TiMn in Pm-3m, cubic by ML-r2SCAN+rVV10 => shear modulus of elasticity 51 GPa
48.7Nb₂O₅-28.3Ta₂O₅-23HfO₂ glass (mol%) by ML-r2SCAN+rVV10 (remark: a learned potential made the glass) => ΔE_form -3.00 eV per atom